Predictions of a model fitted to DFT for materials that may not exist

NbB₂ on a N-terminated diamond (110) substrate was studied in ML-DFT-r2SCAN, where its interface energy equals 5.07 J m⁻².
Y₃Si₅ on a 4H-SiC (0001) substrate was studied in ML-DFT-r2SCAN, where its interface energy equals 1.64 J m⁻².
Within ML-DFT-r2SCAN, Ca5Au3 on ZnO(000-1) is found to have an interface energy of -2.19 J m⁻².
Within ML-DFT-r2SCAN, V₂C on a β-Ga₂O₃ (100) substrate is found to have an interface energy of 0.39 J m⁻².
Within ML-DFT-r2SCAN, WGe₂ on an AlN (0001) substrate is found to have an interface energy of 2.36 J m⁻².
Within ML-DFT-r2SCAN, Fe₃Si on a β-Ga₂O₃ (-201) substrate is found to have an interface energy of 1.74 J m⁻².
NbNi₃ on a ZnO (10-10) substrate was studied in ML-DFT-r2SCAN, where its interface energy equals 1.14 J m⁻².
Within ML-DFT-r2SCAN, NbTe₂ on an InGaAs₂ (110) substrate is found to have an interface energy of 0.71 J m⁻².
Within ML-DFT-r2SCAN, Zr₃Si₂ on a 6H-SiC (000-1) substrate is found to have an interface energy of 1.79 J m⁻².
Within ML-DFT-r2SCAN, YNi₃ on an AlN (10-10) substrate is found to have an interface energy of 1.53 J m⁻².
Mg₂Cu on a diamond (110) substrate was studied in ML-DFT-r2SCAN, where its interface energy equals 3.87 J m⁻².
CoZn13 on Si(110), with segregated Li was studied in ML-DFT-r2SCAN, where its interface energy equals 0.69 J m⁻².
Within ML-DFT-r2SCAN, Ti3Ga on Ge(110) is found to have an interface energy of 0.12 J m⁻².
Sr₅Si₃ on a H-terminated diamond (001) substrate was studied in ML-DFT-r2SCAN, where its interface energy equals 0.73 J m⁻².
PdGa₅ on a 4H-SiC (0001) substrate was studied in ML-DFT-r2SCAN, where its interface energy equals 1.37 J m⁻².
Within ML-DFT-r2SCAN, CoGa on an InGaP₂ (110) substrate is found to have an interface energy of 0.81 J m⁻².
Rh₂P on an InP (001) substrate was studied in ML-DFT-r2SCAN, where its interface energy equals 0.84 J m⁻².
Within ML-DFT-r2SCAN, La₅Si₃ on a CdTe (110) substrate is found to have an interface energy of -1.37 J m⁻².
NbPd₃ on a CdSe (0001) substrate was studied in ML-DFT-r2SCAN, where its interface energy equals 0.74 J m⁻².
Within ML-DFT-r2SCAN, ZrRu on an AlGaN₂ (10-10) substrate is found to have an interface energy of 0.77 J m⁻².
Ta₃B₄ on an AlN (0001) substrate was studied in ML-DFT-r2SCAN, where its interface energy equals 2.70 J m⁻².
Within ML-DFT-r2SCAN, Hf₂Cu on a diamond (001) substrate is found to have an interface energy of 2.62 J m⁻².
Within ML-DFT-r2SCAN, LaSi on an InAlP₂ (001) substrate is found to have an interface energy of -0.76 J m⁻².
Nb₃Ir on an InAs (110) substrate was studied in ML-DFT-r2SCAN, where its interface energy equals 0.91 J m⁻².
ErAs on a Si (110) substrate was studied in ML-DFT-r2SCAN, where its interface energy equals 1.21 J m⁻².
Ni3Sb on SiGe(001) was studied in ML-DFT-r2SCAN, where its interface energy equals 0.08 J m⁻².
TaB₂ on a CdTe (001) substrate was studied in ML-DFT-r2SCAN, where its interface energy equals 1.26 J m⁻².
NbPd₃ on a Ga₂AsSb (001) substrate was studied in ML-DFT-r2SCAN, where its interface energy equals 0.29 J m⁻².
Within ML-DFT-r2SCAN, HfZn₂ on an InAlAs₂ (001) substrate is found to have an interface energy of 0.34 J m⁻².
LuSi on O-terminated diamond(001) was studied in ML-DFT-r2SCAN, where its interface energy equals -4.50 J m⁻².
IrO₂ on a CdS (10-10) substrate was studied in ML-DFT-r2SCAN, where its interface energy equals 0.26 J m⁻².
HfN on a Si (001) substrate, with segregated In was studied in ML-DFT-r2SCAN, where its interface energy equals 1.32 J m⁻².